These calculated values have been blurred a little, so none is exact.

For a carbon–zinc defect pair (C_N–Zn_Al) in wurtzite AlN (remark: C_N–Zn_Al(+3) has rearranged away from the named sites), the approximate PBE0 E(3+/0) - E_VBM is 1.55 eV.
Method: approximate HSE06; property: binding energy ((S_O–Zr_Ga)³⁺ from S_O²⁺ + Zr_Ga⁺, energy released on pairing); structure: S on O's site next to Zr on Ga's site in beta-Ga2O3 (C2/m); value: -0.66 eV.
For Sc migration by the vacancy mechanism in AlAs (F-43m, zinc-blende, on Al's site, paired with a vacancy of Al, charge -3), the approximate HSE06 3D migration barrier is 2.15 eV.
What does approximate r2SCAN give for the migration barrier along [0 0 1] of Ge_i migration in SiO2 (P3221, α-quartz, neutral charge state) (remark: r2SCAN's barrier changed by +0.38 eV from the smaller supercell to the larger, so it may not be converged in the cell's size; The lowest form's or the saddle's largest moves, in the smaller cell and then in HSE06, add up to over 0.8 Å, so HSE06's value is less sure)? 0.67 eV.
The table lists the approximate r2SCAN E(-/2-) - E_VBM for boron substituting for magnesium in rock-salt MgO (remark: some electrons of B_Mg(-2) may be the host's own) as 5.7 eV.
The approximate HSE06 number for the metastable E(4-/5-) - E_VBM of Ga on Hf's site next to W on Hf's site in HfZrO4 (Pc, an ordered alloy) (remark: some electrons of Ga_Hf–W_Hf(-4) may be the host's own; a level of Ga_Hf–W_Hf may be missing) is 5.60 eV.
